# Predictions of a model fitted to DFT for materials that may not exist

ML-r²SCAN+U run on cubic Bi2ScCrO6 [No. 198] finished: vibrational contribution to the free energy at 50 K = 58 meV/atom
ML-r2SCAN meta-GGA run on monoclinic KMgGaS3 [No. 8] finished: vibrational contribution to the free energy at 50 K = 38 meV/atom
ML-r2SCAN meta-GGA run on trigonal K2Ca2TeS2 [No. 164] finished: vibrational contribution to the free energy at 50 K = 27 meV/atom
ML-r2SCAN meta-GGA run on NaLaTiO4 [P4/nmm] finished: vibrational contribution to the free energy at 50 K = 58 meV/atom